Estimated by a model fitted to DFT

compound & theory & remark & work of separation [J/m²] \\
\hline
P-3m1 Ta2C(10-10) on P-3m1 La2O2Se(01-11) & ML-r²SCAN+rVV10 & this method failed a lab check: work of separation & 1.87 \\